Estimated by a model fitted to DFT

wurtzite GaN, Mn_Ga-Mo_Ga pair; estimated HSE06 (remark: shallow levels aren't counted); E(+2/+1) − E_VBM: 1.34 eV
zircon-type HfSiO4, nearest-neighbor pair of Mn substituting for Hf and substitutional Cu on the Si sublattice; estimated HSE06 (remark: shallow levels aren't counted); (-1/-2) level measured from the valence band maximum: 2.29 eV
Si-I, first-neighbour pair formed by Sn at a site normally held by Si and interstitial Mn; ML-estimated HSE06 (remark: shallow levels aren't counted); transition level above valence band (+2/+1): 0.34 eV
θ-Al2O3, silver on the aluminum site next to tellurium replacing an oxygen atom; ML-HSE06 (remark: shallow levels aren't counted); position of the +2/0 level above the VBM: 1.76 eV
monoclinic ZrO2 (space group P21/c), calcium replacing a zirconium atom paired with tin at a zirconium site; estimated HSE06 (remark: shallow levels aren't counted); location of ε(0/-2) above the valence band edge: 1.38 eV
HfO2 (space group Pca21), C_O-S_O pair; ML-HSE06 (remark: shallow levels aren't counted); E(+8/+6) − E_VBM: 0.84 eV
4H-SiC, Cl_C-Zn_C complex; estimated HSE06 (remark: shallow levels aren't counted); transition level above valence band (0/-1): 2.74 eV
β-Ga2O3, Ga vacancy beside a Te_O substitution; surrogate HSE06 (remark: shallow levels aren't counted); energy of the +1/0 transition above the valence band top: 2.51 eV
crystalline InGaZnO4, with Ga and Zn ordered in rows, nearest-neighbour configuration of interstitial O and Zn occupying one Ga site; ML-HSE06 (remark: shallow levels aren't counted); energy of the +1/0 transition above the valence band top: 0.35 eV
hexagonal La2O3 (space group P-3m1), substitutional Ge on the La site adjacent to Re at a site normally held by La; ML-HSE06 (remark: shallow levels aren't counted); location of ε(-1/-3) above the valence band edge: 4.35 eV
wurtzite AlN (space group P63mc), single C atom replacing N and the As-on-N substitution side by side; surrogate HSE06 (remark: shallow levels aren't counted); (+4/+3) level measured from the valence band maximum: 0.09 eV
cubic GaAs, Re on the Ga sublattice as a nearest neighbour of the Al_Ga substitutional defect; ML-HSE06 (remark: shallow levels aren't counted); E(+2/+1) − E_VBM: 0.21 eV